Predictions of a model fitted to DFT for real and hypothetical materials (not calculations)

Q: What does ML-HSE06+SOC give for Al0.5Ga0.5N/In0.25Al0.75N on AlN(0001) (remark: this method failed a lab check)?
A: The electron barrier from the first layer into the second is -0.67 eV.

Task: estimate the ML-r²SCAN result for V_Pb^{0} in Pb3BiAuS5 (R3m) (Pb-rich).
Answer: defect formation energy 1.98 eV

Q: What does ML-r²SCAN give for ordered PuNp3AuSe1.5S0.5 (Cmcm)?
A: The bulk modulus is 70 GPa.

Q: What does ML-r2SCAN+rVV10 give for glassy Si27.3Al14.1O24.6N34 (remark: a learned potential made the glass)?
A: The density is 2.94 g/cm³.